Predictions of a model fitted to DFT for known or invented materials (not simulated directly)

ML-r2SCAN run on HfNiRu2 (space group P4/nmm, tetragonal) finished: interband ε2 (5 eV) = 11.2